Estimates from a network trained on simulations for materials that may not exist (not first-principles results):

[ML-r2SCAN+rVV10 with HSE06 band edges] P4/nmm LaOCl(001) on R-3m RbErS2(0001) (remark: 4f levels left out): valence band offset ΔEv (positive if lower in RbErS2) = -4.9 eV
[ML-r²SCAN] amorphous SiAlON (27.5 at.% Si, 8.2 at.% Al, 57.8 at.% O and 6.4 at.% N) (remark: a learned potential made the glass): energy of formation (E_form) = -2.7 eV/atom
[ML-r²SCAN] RaZnO2 (Cmcm), (021) slab, from the bulk band edges: ionization potential = 3.7 eV
[ML-r²SCAN] β-Ga2O3(100)–V3Pt interface: interfacial energy per unit area (γ_int) = 0.3 J/m²
[ML-r²SCAN] GaHf6Al5 (Cmmm): estimated energy gap = 0.0 eV
[ML-r²SCAN] CuS on Si(111): interfacial energy per unit area (γ_int) = -0.1 J/m²
[ML-r2SCAN and r2SCAN+rVV10] SrIn2Se2S2 (Cccm): low-frequency dielectric constant = 10
[ML-r²SCAN] LaMn2In6Co3Si7 (Pbam): Drude plasma frequency = 1.9 eV
[ML-HSE] Li2MnVO4F (Pnma): high-frequency dielectric constant ε∞ = 3.4
[ML-r2SCAN+rVV10] SrLaCuTe3 (Cmcm): hole effective mass = 0.8 m0
[ML-HSE06+D3] LuCuSe3 (R-3), neutral vacancy on the Se sublattice, under selenium-rich conditions: energy of formation = 1.1 eV
[ML-HSE06 + SOC] In0.625Al0.375As0.5Sb0.5/In0.0625Ga0.9375Sb heterojunction, (001) orientation, at the in-plane lattice constant of GaSb (remark: this method failed a lab check): valence band offset ΔEv (positive if lower in In0.0625Ga0.9375Sb) = -0.4 eV